Machine-learning estimates, not calculations

Fe migration by the vacancy mechanism in ZrO2 (space group P21/c) (monoclinic, on Zr's site, paired with a vacancy of Zr, charge 0) was studied in ML-r²SCAN, where its migration barrier equals 3.08 eV. Within estimated r²SCAN, V_Ni-mediated Br_Ni diffusion in fcc Ni is found to have a migration barrier of 1.2 eV. Within ML-predicted r²SCAN, diffusion of interstitial La in diamond-cubic Si (q = +1) is found to have a migration barrier of 1.53 eV. Diffusion of interstitial C in ordered zincblende SiGe (q = +2) was studied in ML-r²SCAN, where its migration barrier equals 0.93 eV. Within surrogate HSE06, V_Ge-mediated Pd_Ge diffusion in diamond-cubic Ge (q = 0) is found to have a migration barrier of 0.94 eV. Within estimated HSE06, Se migration by the vacancy mechanism in Al2O3 (space group C2/m) (θ-phase, on O's site, paired with a vacancy of O, charge 0) is found to have a migration barrier of 4.38 eV. Diffusion of interstitial Co in α-quartz GeO2 (q = +3) was studied in ML-predicted r²SCAN, where its migration barrier equals 0.37 eV. Within ML-r²SCAN, diffusion of interstitial Hf in zincblende ZnS (q = +3) is found to have a migration barrier of 1.45 eV. Si migration by the interstitial mechanism in GaAs (space group F-43m) (zinc-blende, charge +4) was studied in ML-predicted HSE06, where its migration barrier equals 1.62 eV. Within ML-estimated r²SCAN, V_Ir-mediated Au_Ir diffusion in fcc Ir is found to have a migration barrier of 2.48 eV. Diffusion of interstitial Mg in bixbyite Y2O3 (q = 0) was studied in ML-r²SCAN, where its migration barrier equals 1.07 eV. Within ML-predicted HSE06, diffusion of interstitial Y in bixbyite Sc2O3 (q = +3) is found to have a migration barrier of 2.11 eV. Diffusion of interstitial Lu in rhombohedral LiTaO3 (q = +1) was studied in estimated r²SCAN, where its migration barrier equals 1.94 eV. K migration by the interstitial mechanism in BN (space group P63/mmc) (hexagonal, charge +1) was studied in estimated r²SCAN, where its migration barrier equals 0.43 eV. V_Zn-mediated Zr_Zn diffusion in wurtzite ZnO (q = 0) was studied in ML-HSE06, where its migration barrier equals 1.54 eV. Within ML-r²SCAN, V_C-mediated S_C diffusion in 3C-SiC (q = +1) is found to have a migration barrier of 4.53 eV. Within estimated r²SCAN, diffusion of interstitial Mo in orthorhombic Si2N2O (q = +1) is found to have a migration barrier of 0.75 eV. Within ML-estimated r²SCAN, diffusion of interstitial Ge in zincblende InP (q = -2) is found to have a migration barrier of 1.05 eV. Within ML-estimated HSE06, diffusion of interstitial W in cuprite Cu2O (q = +6) is found to have a migration barrier of 1.66 eV. Within ML-estimated r²SCAN, diffusion of interstitial W in zincblende CdTe (q = +1) is found to have a migration barrier of 0.87 eV. In migration by the interstitial mechanism in HfO2 (space group Pca21) (polar orthorhombic, charge +1) was studied in surrogate r²SCAN, where its migration barrier equals 1.65 eV. Within ML-r²SCAN, diffusion of interstitial Ti in diamond-cubic C (q = +2) is found to have a migration barrier of 1.89 eV. Diffusion of interstitial As in zincblende GaP (q = 0) was studied in ML-r²SCAN, where its migration barrier equals 0.56 eV. Within ML-estimated HSE06, N migration by the interstitial mechanism in In2O3 (space group Ia-3) (bixbyite, charge +5) is found to have a migration barrier of 1.52 eV.